Crystal, Space group, System, Method, VBM depth below vacuum [eV]
LiNSr₂Te(1 0 2), "P4/mmm, no. 123", -, ML-r2SCAN meta-GGA, 2.6
Si2ON2, Pbcn, (100) surface, ML-r2SCAN meta-GGA, 7.5
C₃Se₂(2 0 1̄), "C2/m, no. 12", -, ML-rev-vdW-DF2, 5.3
MnAlPS, R3m, (11-20) surface, ML-r2SCAN meta-GGA, 5.6
LaTaIn6Ga2O16, Pmmm, (111) surface, ML-r2SCAN meta-GGA, 6.4
KBiPdO₃ (potassium bismuth palladium oxide), "C2/m, no. 12", (1 1 1̄)-oriented surface, ML-r2SCAN meta-GGA, 3.6
NaB2H7, P4122, (100) surface, ML-r2SCAN meta-GGA, 7.6
Ge₂P₆Sr₅(1 1 1̄), "C2/m, no. 12", -, ML-r2SCAN meta-GGA, 3.1